# Predictions of a model fitted to DFT

crystal, symmetry, system, functional, surface energy [J/m2]
BaReOs3Si4(11-1) surface, "P1, No. 1", -, ML-r2SCAN meta-GGA, 1.56
LiAg2Al(112) surface, "I4/mmm, No. 139", -, ML-r2SCAN meta-GGA, 0.94
Si2Ni4SnRu2Pt9, C2, (100) surface, ML-r2SCAN meta-GGA, 1.79
Ca3Au3In, Pnma, (101) surface, ML-r²SCAN+rVV10, 0.89
WLa2C2O2(0001) surface, "R-3m, No. 166", -, ML-r2SCAN meta-GGA, 0.68
Al4IrO8(001) surface, "C2/m, No. 12", -, ML-r2SCAN meta-GGA, 1.35
La(SO4)Br(100) surface, "P21/c, No. 14", -, ML-r2SCAN meta-GGA, 0.29
InSnTeSe2, P-1, (001) surface, ML-r²SCAN+rVV10, 0.17
Dy3Y2S7(101) surface, "C2/m, No. 12", -, ML-r2SCAN meta-GGA, 0.73
Li2Hf3N4(10-11) surface, "P63/mmc, No. 194", -, ML-r2SCAN meta-GGA, 1.74
Y8Sc7Ag2Ge6Te4(001) surface, "I4/mmm, No. 139", -, ML-r²SCAN+rVV10, 0.50
K2ZnO2(112) surface, "I4/mmm, No. 139", -, ML-r2SCAN meta-GGA, 0.38